Machine-learning estimates, not calculations

Formula & Functional & Remark & Work of separation W$_{sep}$ [J m-2] \\
\hline
hexagonal Pt$_2$Si$_3$ (0001)/hexagonal Ti (0001) junction & estimated r2SCAN+rVV10 & - & 4.36 \\
hexagonal TaGe$_2$ (10$\bar{1}$1)/rhombohedral MgCN$_2$ (01$\bar{1}$2) junction & estimated r2SCAN+rVV10 & this method failed a lab check: work of separation & 0.6 \\
cubic Cu (100)/monoclinic Hf$_2$Te (100) junction & estimated r2SCAN+rVV10 & - & 2.33 \\
cubic ScPt$_3$ (111)/hexagonal Al$_5$C$_3$N (0001) junction & estimated r2SCAN+rVV10 & this method failed a lab check: work of separation & 1.98 \\
Pbcn W2C(010) on P6/mmm ZrB2(10-11) & estimated r2SCAN+rVV10 & - & 4.42 \\
orthorhombic YGe$_3$ (010)/cubic YPtSb (110) junction & estimated r2SCAN+rVV10 & this method failed a lab check: work of separation & 1.89 \\
hexagonal MnAs (10$\bar{1}$1)/trigonal CaMg$_2$As$_2$ (0001) junction & estimated r2SCAN+rVV10 & this method failed a lab check: work of separation & 1.09 \\
cubic LaNi$_2$ (100)/cubic LaS (100) junction & estimated r2SCAN+rVV10 & - & 1.5 \\
P42/mnm MoO2(100) on I4/m Ti5Se4(100) & estimated r2SCAN+rVV10 & - & 1.67 \\
cubic NdZn (111)/orthorhombic BeSiN$_2$ (010) junction & estimated r2SCAN+rVV10 & this method failed a lab check: work of separation & 2.11 \\
cubic TiN (100)/cubic YbIn (100) junction & estimated r2SCAN+rVV10 & - & 1.31 \\
Fd-3m PrPt2(110) on F-43m AlAs(110) & estimated r2SCAN+rVV10 & this method failed a lab check: work of separation & 1.95 \\
cubic Cr (111)/cubic TbHg (110) junction & estimated r2SCAN+rVV10 & - & 2.87 \\
cubic KMgF$_3$ (100)/cubic CdF$_2$ (111) junction & estimated r2SCAN+rVV10 & - & 0.53 \\
tetragonal CoPt (100)/cubic BeTe (111)A junction & estimated r2SCAN+rVV10 & this method failed a lab check: work of separation & 2.19 \\
orthorhombic Ni$_2$Ge (001)/cubic PdSb$_2$ (110) junction & estimated r2SCAN+rVV10 & - & 3.28 \\
cubic YbIn (100)/hexagonal Zr$_5$Al$_3$C (10$\bar{1}$0) junction & estimated r2SCAN+rVV10 & - & 2.52 \\
hexagonal Ti$_3$Al (0001)/cubic Th (100) junction & estimated r2SCAN+rVV10 & - & 2.84 \\
cubic ZrB$_{12}$ (111)/cubic Ir (111) junction & estimated r2SCAN+rVV10 & - & 5.7 \\
AgMg (110) bonded to C (111) (diamond structure) & estimated r2SCAN+rVV10 & this method failed its lab check & 1.01 \\
cubic ScPt (110)/rhombohedral SrZrN$_2$ (10$\bar{1}$4) junction & estimated r2SCAN+rVV10 & this method failed a lab check: work of separation & 1.75 \\
cubic Nb (100)/trigonal SiO$_2$ (01$\bar{1}$1) junction & estimated r2SCAN+rVV10 & this method failed a lab check: work of separation & 2.74 \\
F-43m CuI(110) on P-62m SrP(10-10) & estimated r2SCAN+rVV10 & - & 0.9 \\
cubic NbC (100)/tetragonal MnF$_2$ (100) junction & estimated r2SCAN+rVV10 & this method failed a lab check: work of separation & 1.11 \\